ML estimates for possibly hypothetical materials (not simulated directly).

crystal; symmetry; functional; remark; amorphous limit of the lattice thermal conductivity [W/(m·K)]
AsV3O9; C2/c; ML-r2SCAN meta-GGA; -; 0.64
Ba5Ge2N6; P2_12_12_1; ML-r2SCAN meta-GGA; -; 0.62
Ca4MgO6; R-3c; ML-r2SCAN+U; -; 1.6
MgMnSeS; P3m1; ML-r2SCAN meta-GGA; -; 0.63
BaPdSe; Cmcm; ML-r2SCAN+rVV10; -; 0.42
BaZr2Zn9Fe3Ir9; P6/mmm; ML-r2SCAN meta-GGA; probably metallic, and in good metals electrons carry most of the heat; 0.79
ZrIr4Ag; F-43m; ML-r2SCAN meta-GGA; probably metallic, and in good metals electrons carry most of the heat; 0.9
BaSrAlRh; R3m; ML-r2SCAN+rVV10; probably metallic, and in good metals electrons carry most of the heat; 0.26
CrNi5Pt6; Immm; ML-r2SCAN meta-GGA; probably metallic, and in good metals electrons carry most of the heat; 1.0
SrMg2Au4; Immm; ML-r2SCAN meta-GGA; probably metallic, and in good metals electrons carry most of the heat; 0.46
BaLa8Si4; I4/m; ML-r2SCAN meta-GGA; probably metallic, and in good metals electrons carry most of the heat; 0.38
KNa4Se3; P4/mmm; ML-r2SCAN meta-GGA; probably metallic, and in good metals electrons carry most of the heat; 0.50